Approximate values from a learned model for known or invented materials (not first-principles results)

| crystal | symmetry | case | theory | remark | result |
|---|---|---|---|---|---|
| Pd5As3 | #15 | - | ML-r2SCAN+rVV10 | - | bulk modulus 144 GPa |
| 53TiO2·24ZrO2·16BaO·7HfO2 glass | - | - | ML-r2SCAN with HSE06's shift | a learned potential made the glass; this method failed a lab check | predicted Tauc gap 4.4 eV |
| Ba2VHg2SbF | P1 | - | ML-r2SCAN+rVV10 | - | bulk modulus 42 GPa |
| PtRu on amorphous HfSiO4 with 7 O/nm² between them | - | - | ML-r2SCAN | a learned potential made the glass | unrelaxed work of separation 1.1 J/m² |
| Ni2YGeP | #107 | - | ML-r2SCAN | - | plasma frequency 4.8 eV |
| LaSe3 (100) | #11 | - | ML-r2SCAN+rVV10 | - | surface energy 0.3 J/m² |
| TlEuSe2 | R-3m | Eu and Tl on each other's sites, charge: 0 | ML-r2SCAN+rVV10 | - | energy to exchange two nearby atoms 0.1 eV |
| Hg4PI5 | C2/m | (40-3) surface | ML-r2SCAN | - | ionization potential 6.0 eV |